compound	method	shortest interatomic distance across the interface [Å]
cubic InAs(110) deposited on monoclinic La2Si2O7(011)	ML-r2SCAN+rVV10	2.20
tetragonal K2PtCl4(100) deposited on orthorhombic ZrGe(001)	ML-r2SCAN+rVV10	2.64
cubic Na(110) deposited on tetragonal Pb2ZrTiO6(110) [perovskite (100)]	ML-r2SCAN+rVV10	2.36
P63/mmc Os(10-10) on P63mc ZnO(10-10)	ML-r2SCAN+rVV10	2.05